Estimated by a model fitted to DFT

estimated hybrid DFT (HSE06) gives interstitial vanadium neighboring a B substitutional on Hf in monoclinic HfO₂ (remark: shallow levels aren't counted) a (4+/3+) thermodynamic transition level above the valence band edge of 0.08 eV. ML-estimated HSE06 gives a complex of Sn on the C site and interstitial Li in 3C-SiC (remark: shallow levels aren't counted) a position of the +2/+1 level above the VBM of 0.25 eV.